Predictions of a model fitted to DFT for possibly hypothetical materials (not calculations)

Q: What does ML-r²SCAN give for Zr₂BiIr₂Pd₃ [P4/mmm]?
A: The ε_2 at 1.25 eV excluding the intraband (Drude) term is 24.9.

Q: What does ML-r²SCAN give for Ba₃Sr₂Y₃Ni₁₆ [P2/m]?
A: The density of states at the Fermi energy is 0.691 per eV per atom.

Task: estimate the ML-r²SCAN result for La₃(MoO₆)(BO₃) [P6₃].
Answer: centre of the most intense infrared absorption band 1248 cm-1

Q: What does ML-r²SCAN give for Y₃Sc₃Si₂Ir₃ [C2/m]?
A: The elastic stiffness constant C12 is 84 GPa.